Q: What does ML-r²SCAN give for the YIr/Ga2AsP(001) interface?
A: The specific interfacial energy is -0.30 J/m².

Q: What does ML-r²SCAN give for Hf2Cu on AlN(10-10)?
A: The specific interfacial energy is 1.43 J/m².

Task: estimate the ML-r²SCAN result for AuPb2 on InAs(110).
Answer: specific interfacial energy 0.53 J/m²

Task: estimate the ML-r²SCAN result for the CoSi/ZnO(0001) interface.
Answer: specific interfacial energy 0.86 J/m²

Task: estimate the ML-r²SCAN result for the Zr3Co/Si(100) interface.
Answer: specific interfacial energy -0.80 J/m²

Task: estimate the ML-r²SCAN result for Lu3Si5 on 3C-SiC(001).
Answer: specific interfacial energy 1.72 J/m²

Q: What does ML-r²SCAN give for the Ti2Pd/BP(001) interface?
A: The specific interfacial energy is 0.58 J/m².

Task: estimate the ML-r²SCAN result for Ca5Sb3 on ZnO(10-10).
Answer: specific interfacial energy -1.75 J/m²

Q: What does ML-r²SCAN give for the RhSi/ZnO(000-1) interface?
A: The specific interfacial energy is 0.36 J/m².

Q: What does ML-r²SCAN give for TiB2 on Ge(001)?
A: The specific interfacial energy is 2.35 J/m².

Task: estimate the ML-r²SCAN result for the BaGe/Si(110) interface, with segregated Sr.
Answer: specific interfacial energy 0.25 J/m²

Task: estimate the ML-r²SCAN result for the LaGa2/c-BN(001) interface.
Answer: specific interfacial energy 3.66 J/m²

Q: What does ML-r²SCAN give for the CaMg2/Ga2AsP(001) interface?
A: The specific interfacial energy is -1.03 J/m².

Q: What does ML-r²SCAN give for the Lu3Si5/AlGaSb2(110) interface?
A: The specific interfacial energy is 0.30 J/m².

Task: estimate the ML-r²SCAN result for Cu on Ga2AsP(001).
Answer: specific interfacial energy 1.15 J/m²

Q: What does ML-r²SCAN give for Zr2Ga on β-Ga2O3(001)?
A: The specific interfacial energy is -2.35 J/m².

Task: estimate the ML-r²SCAN result for Hf5Si3 on Si(001), with segregated P.
Answer: specific interfacial energy 0.80 J/m²

Q: What does ML-r²SCAN give for the Cr3Ge/AlAs(001) interface?
A: The specific interfacial energy is 1.88 J/m².

Task: estimate the ML-r²SCAN result for CrSi on GaN(000-1).
Answer: specific interfacial energy 1.88 J/m²

Task: estimate the ML-r²SCAN result for the Mo2B/BeTe(001) interface.
Answer: specific interfacial energy 1.89 J/m²

Task: estimate the ML-r²SCAN result for the ZrGa/α-Ga2O3(0001) interface.
Answer: specific interfacial energy -1.93 J/m²

Q: What does ML-r²SCAN give for the WC/O-terminated diamond(100) interface?
A: The specific interfacial energy is -0.22 J/m².

Q: What does ML-r²SCAN give for the Ti2AlC/Si(110) interface?
A: The specific interfacial energy is -0.36 J/m².

Task: estimate the ML-r²SCAN result for the YIr/InAlAs2(001) interface.
Answer: specific interfacial energy -0.26 J/m²

Task: estimate the ML-r²SCAN result for the MgCu2/c-BN(001) interface.
Answer: specific interfacial energy 4.00 J/m²

Q: What does ML-r²SCAN give for the NiB/O-terminated diamond(111) interface?
A: The specific interfacial energy is -3.57 J/m².

Task: estimate the ML-r²SCAN result for the Pt3Te4/InP(110) interface.
Answer: specific interfacial energy 0.46 J/m²

Q: What does ML-r²SCAN give for the VNi2/BAs(001) interface?
A: The specific interfacial energy is 1.16 J/m².

Q: What does ML-r²SCAN give for the Tl/GaN(000-1) interface?
A: The specific interfacial energy is 1.64 J/m².

Q: What does ML-r²SCAN give for the ScPd3/ZnO(0001) interface?
A: The specific interfacial energy is -1.29 J/m².

Task: estimate the ML-r²SCAN result for ScP on AlGaSb2(110).
Answer: specific interfacial energy 0.87 J/m²

Q: What does ML-r²SCAN give for the LaSi/diamond(111) interface?
A: The specific interfacial energy is 3.02 J/m².